Estimates, from a fitted model

Columns: ML-estimated bulk modulus [gigapascals]; ML-estimated volume per atom [Å³/atom]; ML-estimated formation enthalpy [eV atom⁻¹]; ML-estimated Debye temperature Θ_D [kelvins]; ML-estimated heat conductivity [W/mK]
Ge0.8Sn0.2 70, 24.6, 0.02, 309, 7.9
Cu5 Sn8 73, 20.4, -0.06, 236, 45
H11 Mg2 Rb7 13, 21.8, -0.30, 232, 1.9
CaReH9 [P63/mmc] 29, 9.07, -0.20, 374, 2.7
Al3Ge 74, 17.67, -0.06, 381, 67
Ir17 Te15 130, 19.66, -0.10, 216, 18
B2 Rh2 Yb1 190, 13.44, -0.70, 316, 14
Ag1 Gd2 48, 27.7, -0.22, 167, 8
K1.38Cs0.62MgC2O6 48, 13.41, -2.2, 367, 1.8
I1 In1 Te2 20, 36.3, -0.33, 135, 0.70
YAs12Co4 120, 16.88, -0.39, 405, 3.9
NiFeS2 80, 15.44, -0.54, 338, 5.8
Au4 Tm1 130, 18.36, -0.57, 190, 46
O3 Pb1 Pd1 100, 13.28, -0.79, 272, 5.6
Sb12 Sr1 V4 76, 23.2, -0.27, 251, 1.5
Dy1 Fe4 Mg3 O12 180, 10.06, -2.3, 613, 4.7
Ca1 O3 Sm1 120, 14.58, -3.4, 418, 2.8
Mg0.43Sc0.57O 160, 10.50, -3.2, 750, 19
B1 Cr1 Mg1 Nd1 O7 78, 12.35, -2.8, 426, 2.8
Ag5 O12 Ru2 45, 14.59, -0.49, 194, 1.8
YBr0.3Ge1.7 [P6/mmm] 73, 21.8, -0.9, 305, 8
Ga3Rh5 [I4/mcm] 200, 13.73, -0.55, 347, 15
Au6Ge5 100, 18.31, 0.01, 176, 23
Cs2 P1 Te3 [Pbca] 11, 43.2, -0.75, 103, 0.63